Estimated by a model fitted to DFT

GaN [P63mc], Te hopping via vacancies, wurtzite, on N's site, paired with a vacancy of N, charge +2 by ML-estimated HSE06 -> migration barrier 4.41 eV
wurtzite ZnO, Na substituting for Zn immediately neighbouring a single Sb atom replacing Zn by surrogate HSE06 -> pair binding energy at total charge 0 0.59 eV
monoclinic HfO2 [P21/c], Cu_i interstitial beside beryllium replacing a hafnium atom by ML-HSE06 -> fixed-charge binding energy (q = +2) 1.61 eV
alpha-Al2O3 [R-3c], one Co atom in an interstitial position paired with the Hf_Al substitutional defect at nearest-neighbour distance by ML-estimated HSE06 (remark: shallow levels aren't counted) -> ε(-1/-2) above the valence band maximum 7.65 eV
bulk 2H-MoS2, Ag on Mo's site next to a vacancy of S by ML-predicted HSE06 -> binding energy at E_F = the conduction band's bottom 0.78 eV
4H-SiC [P63mc], Ti_Si-Zn_C complex by ML-estimated HSE06 -> binding energy at E_F = the valence band's top 0.84 eV
β-Ga2O3, F_O-Ga_i complex by surrogate HSE06 (remark: shallow levels aren't counted) -> transition level above valence band (+2/0) 3.97 eV
monoclinic ZrO2 [P21/c], nearest-neighbour configuration of Mg on the Zr sublattice and the Nb_Zr substitutional defect by estimated HSE06 -> neutral complex dissociation energy 2.46 eV
silicon, single H interstitial in the first coordination shell of interstitial K by estimated HSE06 -> energy released by the reaction H_i(+1) + K_i(+1) → H_i–K_i(+2) -0.25 eV
InGaZnO4 [P2/m], Be_Ga-Ga_Zn complex, an ordered alloy by ML-predicted HSE06 -> binding energy at E_F = the conduction band's bottom 0.48 eV
HfZrO4 [Pc], vacant O site next to Al occupying one Zr site, an ordered alloy by ML-HSE06 -> equilibrium binding energy at mid-gap 1.18 eV
quartz-type GeO2, oxygen on the germanium site beside cadmium in place of one germanium atom by estimated HSE06 -> binding energy (positive if they attract) (Cd_Ge(0) + O_Ge(+1) → Cd_Ge–O_Ge(+1)) 1.74 eV
C [Fd-3m], Pt interstitial with charge +2, diamond-cubic by ML-r2SCAN -> hopping barrier for long-range diffusion 3.58 eV
zinc-blende GaAs, zirconium on the gallium site next to a H_i interstitial by ML-predicted HSE06 (remark: shallow levels aren't counted) -> +2/0 level relative to the VBM 0.39 eV
α-quartz silica, Ag at the Si position next to interstitial vanadium by ML-estimated HSE06 hybrid DFT -> binding energy (positive if they attract) (Ag_Si(-2) + vanadium_i(+2) → Ag_Si–vanadium_i(0)) 4.27 eV
β-Si3N4, nearest-neighbor pair of a S atom occupying a N site and an Al atom occupying a Si site by estimated HSE06 (remark: shallow levels aren't counted) -> (+1/0) level measured from the valence band maximum 0.16 eV